{"compound": "Ga2Si2O7", "space_group": "P21/c", "system": "(001) surface, from the bulk band edges", "method": "ML-DFT-r2SCAN", "valence band maximum below the vacuum level [eV]": 9.3}